Values estimated by a neural network.

At the ML-r2SCAN+rVV10 level, ordered In0.2Ga0.8As (No. 119) shows a K0 of 71 GPa.
At the ML-r2SCAN meta-GGA level, RbZn2(BO3)Cl2 (No. 155) shows a K0 of 35.5 GPa.